* scandium iridium phosphide (ScIr$_{2}$P$_{2}$) (P3$_{2}$21): ML-r2SCAN hole mass 1.49 m_e
* monolayer h-BN contacted by MoSi$_{2}$(110): ML-r2SCAN+rVV10 with HSE06 band edges (remark: this method failed a lab check) electron barrier 2.61 eV
* Ba$_{2}$UCr$_{2}$ intermetallic (C2/c), (221) facet: ML-r2SCAN+rVV10 work function 2.65 eV
* melt-quenched amorphous Ni$_{78}$Zr$_{19}$Ta$_{3}$ (at.%): ML-r2SCAN (remark: a learned potential made the glass; the modulus is about 15% above a fully relaxed glass's) Young's modulus 120 GPa
* Mg on β-Ga2O3(001): ML-r2SCAN interface energy -4.82 J/m²
* ScAl$_{3}$Cu$_{4}$Te$_{3}$S$_{5}$ (Cc): ML-r2SCAN shear modulus 26.3 GPa
* double perovskite Sr$_{2}$CaWO$_{6}$ (P2$_{1}$/c), point defect V$_{O}$: ML-r2SCAN with HSE06 band edges (remark: further charges may be stable) transition level above valence band (+1/0) 4.16 eV
* Y$_{3}$BiBTePdO$_{12}$ (P2$_{1}$/c): ML-r2SCAN hole mass 11.6 m_e